Estimates for ideal, clean interfaces

We ran estimated r²SCAN+rVV10 on tetragonal ZnCN2 (110) on top of rhombohedral RbErO2 (10-14) and found that its work of separation per unit area is 0.77 J m⁻².
We ran estimated r²SCAN+rVV10 on P6/mmm LaZn5(10-10) on P63/mmc Ti2AlN(0001) and found that its work of separation per unit area is 3.65 J m⁻².
When P-3m1 TiTe2(0001) on C2/c ZrMo2O8(20-1) is calculated with estimated r²SCAN+rVV10 (remark: this method failed a lab check: work of separation), the work of separation per unit area is 0.23 J m⁻².
When Fm-3m ZrB12(100) on Pm-3n V3Si(100) is calculated with estimated r²SCAN+rVV10, the work of separation per unit area is 4.42 J m⁻².